Machine-learning estimates, not calculations

estimated r²SCAN+rVV10 gives V-terminated V₂AlC(0001) (211 MAX structure) covered by Ce(001) (remark: this method has passed no lab check, and failed one on pairs that react) an ideal work of separation (W_sep) of 3.28 J/m².
estimated r²SCAN+rVV10 predicts that Pbam Bi₂Al₄O₉(010)/P-4m2 Si₃Ge(112) [diamond structure (110)] has a separation work of 1.39 J/m².
estimated r²SCAN+rVV10 gives Pm-3m ScPt(110) on Fd-3m ZnAl2S4(110) (remark: this method failed a lab check: work of separation) a separation work of 1.26 J/m².
estimated r²SCAN+rVV10 predicts that F-43m HoNiSb(110)/R-3m CuInO₂(01-12) has a separation work of 1.87 J/m².
estimated r²SCAN+rVV10 gives Pbam Ru₅Si₃(110)/Fm-3m ScAs(100) a separation work of 2.92 J/m².
estimated r²SCAN+rVV10 predicts that Fm-3m PrH₂(111)/P6₃/mmc Hf₃Al₃C₅(0001) has a separation work of 1.81 J/m².
estimated r²SCAN+rVV10 gives LiF(001) (rock salt structure) covered by Mg(0001) (remark: this method failed a lab check: a work of adhesion's change between two substrates) an ideal work of separation (W_sep) of 0.22 J/m².
estimated r²SCAN+rVV10 predicts that P6₃mc MoN(10-11)/R-3m CuInO₂(11-20) (remark: this method failed a lab check: work of separation) has a separation work of 1.87 J/m².
estimated r²SCAN+rVV10 predicts that Fm-3m Cu(111) on I4/m Zr5Te4(100) has a separation work of 1.11 J/m².
estimated r²SCAN+rVV10 predicts that I4/mcm Ir₃Si(101)/I-42d CuInSe₂(101) (remark: this method failed a lab check: work of separation) has a separation work of 1.81 J/m².
estimated r²SCAN+rVV10 predicts that P6/mmm MgB₂(10-11)/P6₃/mmc Er(0001) has a separation work of 3 J/m².
estimated r²SCAN+rVV10 predicts that P6₃/mmc PtSn(10-11)/C2/m Gd₃BiO₃(001) (remark: this method failed a lab check: work of separation) has a separation work of 1.85 J/m².
estimated r²SCAN+rVV10 predicts that P-3m1 HfTe₂(0001)/P6₃/mmc Al₅C₃N(0001) (remark: this method failed a lab check: work of separation) has a separation work of 0.44 J/m².
estimated r²SCAN+rVV10 predicts that Pa-3 ZnSe₂(100)/P4/nmm BaHCl(001) has a separation work of 0.43 J/m².
estimated r²SCAN+rVV10 predicts that R-3m Ba₂NF(0001)/I4/mmm Th₂N₂Te(101) has a separation work of 0.75 J/m².
estimated r²SCAN+rVV10 predicts that Sn-terminated Ti₂SnC(0001) (211 MAX structure) covered by Sr(111) (remark: this method has passed no lab check, and failed one on pairs that react) has an ideal work of separation (W_sep) of 1.96 J/m².
estimated r²SCAN+rVV10 gives Fm-3m HoS(100)/F-43m ZnS(100) (remark: this method failed a lab check: work of separation) a separation work of 1.31 J/m².
estimated r²SCAN+rVV10 gives Fm-3m ZrB12(100) on P-31m SrSb2O6(10-12) (remark: this method failed a lab check: work of separation) a separation work of 2.05 J/m².
estimated r²SCAN+rVV10 predicts that P6/mmm YSi2(10-11) on Pm-3m HoRh(110) has a separation work of 2.55 J/m².
estimated r²SCAN+rVV10 gives F-43m InAs(110)/Fd-3m MgRh₂O₄(110) a separation work of 2.31 J/m².
estimated r²SCAN+rVV10 gives TiSi(210) (FeB structure) covered by Cu(001) (remark: this method has passed no lab check, and failed one on pairs that react) an ideal work of separation (W_sep) of 3.18 J/m².
estimated r²SCAN+rVV10 predicts that PtCoO₂(11−20) (delafossite structure) covered by Rh(001) (remark: this method has passed no lab check, and failed one on pairs that react) has an ideal work of separation (W_sep) of 2.99 J/m².
estimated r²SCAN+rVV10 predicts that TiSi-terminated Ti₅Si₃(10−11) (Mn5Si3 structure) covered by V(110) (remark: this method has passed no lab check, and failed one on pairs that react) has an ideal work of separation (W_sep) of 3.94 J/m².
estimated r²SCAN+rVV10 predicts that Cmcm AgCuS(001)/Fm-3m Li₂Te(111) has a separation work of 0.58 J/m².
estimated r²SCAN+rVV10 gives I4/mmm SnF4(001) on I-4 ZnAl2Te4(100) a separation work of 0.67 J/m².
estimated r²SCAN+rVV10 predicts that Pm-3m Ti3InN(100) on I-43d Y2C3(100) has a separation work of 3.21 J/m².
estimated r²SCAN+rVV10 predicts that I4/mmm Gd₂BiO₂(001)/Fm-3m Co₂FeAl(110) has a separation work of 2.83 J/m².
estimated r²SCAN+rVV10 gives Im-3m Ta(100)/Fm-3m Ag(111) a separation work of 2.87 J/m².
estimated r²SCAN+rVV10 gives I-42d SiO₂(101)/R-3m MgAl₂Se₄(0001) a separation work of 0.89 J/m².
estimated r²SCAN+rVV10 gives Fd-3m Bi₂Ru₂O₇(111)/P-3m1 CaMg₂As₂(0001) (remark: this method failed a lab check: work of separation) a separation work of 1.75 J/m².
estimated r²SCAN+rVV10 gives P-4m2 HgCdTe₂(001) [zincblende (100)]/P6₃/mmc InGaO₃(10-12) a separation work of 0.46 J/m².
estimated r²SCAN+rVV10 predicts that Im-3m Nb(110)/P6₃/mmc C(0001) has a separation work of 1.2 J/m².